Predictions of a model fitted to DFT for real and hypothetical materials (not simulated directly):

When the (101) surface plane of tetragonal Li2MnCrGaTe5 (I-42m) is calculated with ML-DFT-r2SCAN, the surface formation energy is 0.32 J m⁻².
When monoclinic Ac3PrTh2O10 (C2/m) is calculated with ML-DFT-r2SCAN, the static k value is 19.4.
We ran ML-r2SCAN with HSE06 band edges on P on S's site in Cu2S (P43212) (in the growth that favours it most) (remark: further charges may be stable) and found that its midgap formation energy is 0.71 eV.
When rhombohedral Y2Ti2Al4Cu3Pt (R3m) is calculated with ML-DFT-r2SCAN, the formation energy is -0.56 eV per atom.
When the (10-13) surface plane of hexagonal Ti2Rh3Cd (P6_3/mmc) is calculated with ML-DFT-r2SCAN, the surface formation energy is 1.75 J m⁻².
When orthorhombic Hf2ZrWO6 (Pca2_1) is calculated with ML-DFT-HSE06, the formation energy is -2.98 eV per atom.
When Fe-Co-B amorphous alloy (35 at.% Co and 29 at.% B, balance Fe) is calculated with ML-DFT-r2SCAN (remark: a learned potential made the glass), the formation energy E_f is -0.03 eV per atom.
We ran ML-DFT-r2SCAN on a dicalcium nitride/cadmium telluride (110) Schottky contact and found that its specific interfacial energy is -1.40 J m⁻².